ML estimates for possibly hypothetical materials (not simulated directly):

[ML-DFT (r2SCAN)] monoclinic ZnGa4P4Cd (space group No. 14), at a temperature of 300 K: median phonon mean free path for heat conduction = 69 nm